Estimated by a model fitted to DFT

[ML-estimated r2SCAN+rVV10] YSb(100) (Fm-3m) deposited on AlN(10-10) (P63mc) (remark: this method failed a lab check: work of separation): ideal work of separation = 1.03 J m⁻²
[ML-estimated r2SCAN+rVV10] Pt(100) (Fm-3m) deposited on CoGa3(100) (P42/mnm): ideal work of separation = 4.44 J m⁻²
[ML-estimated r2SCAN+rVV10] Si(111) (Fd-3m) deposited on K2PdCl6(111) (Fm-3m): ideal work of separation = 1.57 J m⁻²
[ML-estimated r2SCAN+rVV10] MoC(10-10) (P-6m2) deposited on Sc2Si2O7(110) (C2/m) (remark: this method failed a lab check: work of separation): ideal work of separation = 0.72 J m⁻²
[ML-estimated r2SCAN+rVV10] KBrO3(11-20) (R3m) deposited on SrF2(111) (Fm-3m): ideal work of separation = 0.4 J m⁻²
[ML-estimated r2SCAN+rVV10] P63/mmc Ti2GaN(0001) on 6H SiC(0001)B (remark: this method failed a lab check: work of separation): ideal work of separation = 6.24 J m⁻²
[ML-estimated r2SCAN+rVV10] Mo(110) coating on V-ended VB2(0001) (remark: this method has passed no lab check, and failed one on pairs that react): ideal work of separation = 6.13 J m⁻²
[ML-estimated r2SCAN+rVV10] NaMgAs(001) (P4/nmm) deposited on CaSe(100) (Fm-3m): ideal work of separation = 0.73 J m⁻²
[ML-estimated r2SCAN+rVV10] Fm-3m VN(100) on F-43m NiMnSb(100): ideal work of separation = 3.05 J m⁻²
[ML-estimated r2SCAN+rVV10] Cmcm ZrSi(010) on F-43m CdSe(100) (remark: this method failed a lab check: work of separation): ideal work of separation = 1.39 J m⁻²
[ML-estimated r2SCAN+rVV10] C2/m Ni3Sn4(100) on Fm-3m Fe3Al(100): ideal work of separation = 3.88 J m⁻²
[ML-estimated r2SCAN+rVV10] Mo(110) coating on β-silicon nitride-type Si3N4(10−10) (remark: this method failed its lab check): ideal work of separation = 3.28 J m⁻²